Q: What does ML-r2SCAN give for AlAuFeGaIn [C2/m, no. 12]?
A: The cohesive energy is 3.50 eV/atom.

Task: estimate the ML-r2SCAN+rVV10 shifted to the HSE06 gap result for Al2In2O8SeTe [I4/m, no. 87].
Answer: onset of direct absorption at 1 per μm 3.54 eV

Q: What does ML-r2SCAN give for SrAu3As2 [C2/m]?
A: The reflectance (650 nm) is 48.3 %.

Q: What does ML-r2SCAN+U+rVV10 give for C2H12Fe2In2O10P2 [P2_1/c, no. 14]?
A: The hole density of states mass is 21.1 m_e.

Task: estimate the ML-r2SCAN result for CaPdIn2Sn [I4mm].
Answer: lowest plasmon 11.9 eV

Task: estimate the ML-r2SCAN result for Ca2Pd3Ge2 [C2/m].
Answer: interband ε2 (0.75 eV) 37.4

Task: estimate the ML-r2SCAN result for Ca2O6TiZr [Pm, no. 6].
Answer: electron mass (along c) 1.14 m_e

Q: What does ML-r2SCAN+rVV10 shifted to the HSE06 gap give for Ag5F13Hf2 [C2/m, no. 12]?
A: The efficiency of an ideal solar cell 0.5 μm thick by direct absorption is 0.1 %.

Q: What does ML-r2SCAN give for CeCu5Ga [Pnma, no. 62]?
A: The predicted band gap with spin-orbit coupling is 0.00 eV.

Q: What does ML-r2SCAN+rVV10 give for As4Ta [C2/c, no. 15]?
A: The Debye temperature is 315 K.

Q: What does ML-r2SCAN+rVV10 shifted to the HSE06 gap give for As8P21Sb3Si16Zn16 [C2, no. 5]?
A: The birefringence at long wavelengths is 0.051.

Q: What does ML-PBEsol+U give for zinc tantalate (ZnTa2O6) [P-1, no. 2]?
A: The ionic permittivity is 19.5.